All results below come from a machine-learned surrogate that estimates what the named method would give; none is a calculation or measurement. Some random noise has been added.

In this work, the work of adhesion (energy per area to part the interface into relaxed surfaces, leaving the impurity where the energy is lower) for a layer of Pt(111) on a substrate of baddeleyite-type ZrO2(001) with a sheet density of 7.5e14 Cr atoms per cm² sandwiched between them (remark: this method failed a lab check: a work of adhesion's change between two substrates) at the ML-estimated r2SCAN+rVV10 level is 2.1 J/m².
The ML-estimated r2SCAN data give the segregation energy (negative when the best interface site is more stable than a site inside the semiconductor) for the LaIr2/Si(110) heterointerface hosting a single Sb atom replacing Si (remark: an idealized interface) as -1.23 eV.
If ML-estimated r2SCAN is used for the O_i defect at the interface of Cu2As (relaxed from COD 1527863) on Si(001) (remark: an idealized interface), the resulting dopant segregation energy is -0.23 eV.
For substitutional Sr directly beside the Ba-on-Si substitution in silicon, the neutral-pair binding energy expected from ML-estimated HSE06 is 2.78 eV.
Estimated defect-pair binding energy (all species neutral, positive for attraction) for a complex of Be on the Te sublattice and one O atom adsorbed on the sheet at nearest-neighbour separation in monolayer MoTe2 (ML-estimated HSE06): 2.3 eV.
Question: For substitutional S at the Si(111) face beneath a layer of La (fcc) (remark: an idealized interface), what is the segregation energy per atom (most stable interface position minus a position inside the semiconductor) in ML-estimated r2SCAN? Answer: about -1.69 eV.
With exchange and correlation described by ML-estimated r2SCAN, the relaxed adhesion energy (work per area to split the interface, minimized over which surface keeps the impurity) for MgF2(110) (rutile structure) covered first with 3/4 ML of O and then with Al(111) (remark: not checked against measurements) is 0.6 J/m².
This section concerns substitutional Ta on the Ge site in the first coordination shell of one Cu atom in an interstitial position in SiGe, ordered as zinc blende (the real alloy is random), whose neutral binding energy (referenced to the two isolated neutral defects, positive if pairing is favoured) in ML-estimated HSE06 is 1.11 eV.
What does ML-estimated r2SCAN+rVV10 give for the film-substrate work of separation (including relaxation, with the impurity remaining on the surface where it is more stable) of the Na(110)-on-TaN-ended ε-TaN-type TaN(0001) interface carrying an amount of F equivalent to 3/4 ML (remark: this method has passed no lab check, and failed one on pairs that react)? about 1.51 J/m².
System: an interstitial Al atom in the interfacial region of NiSi (MnP type)/SiGe(110) (remark: an idealized interface); functional: ML-estimated r2SCAN; bulk-to-interface segregation energy: about -2.4 eV.
This section concerns the 1NN complex of S on the Ge sublattice with interstitial Ru in SiGe (F-43m), whose neutral complex binding energy in ML-estimated HSE06 is 1.70 eV.
Applied to the first-neighbour pair formed by substitutional F and one Zr atom in an interstitial position in Si (Fd-3m), ML-estimated HSE06 gives the binding energy (drop in energy from two distant neutral defects to one neutral pair) as 2.6 eV.
For a system consisting of one Cr atom in place of a host Ge atom in the first coordination shell of the Mo-on-Ge substitution in germanium, the ML-estimated HSE06 defect-pair binding energy (all species neutral, positive for attraction) is 1.8 eV.
The value we adopt for the ML-estimated r2SCAN work of separation after relaxation of Li(110) in contact with wurtzite-type AlN(11-20) across an interface containing Cl impurities at 3.7e14 cm⁻² (remark: not checked against measurements) is about 1.3 J/m2.
For the cumulative binding energy for the dopant-decorated vacancy Se3BeV in silicon (remark: all defects neutral), the ML-estimated HSE06 value is 10.21 eV.
ML-estimated r2SCAN+rVV10 predicts the work of adhesion (energy per area to part the interface into relaxed surfaces, leaving the impurity where the energy is lower) for the interface between W(110) and FeSi-type RhSi(001) containing a sheet density of 4.6e14 C atoms per cm² (remark: this method has passed no lab check, and failed one on pairs that react) to be 3.1 J/m².
